Surrogate-model predictions (not first-principles results).

With ML-r²SCAN, we obtain for Ca5Rh2Ni2 (space group Cmce) a Fermi-level density of states of 0.519 per eV per atom.
With ML-r2SCAN shifted to the HSE06 gap, we obtain for CsNaTl2O4 (space group P1) a birefringence Δn at 589 nm of 0.195.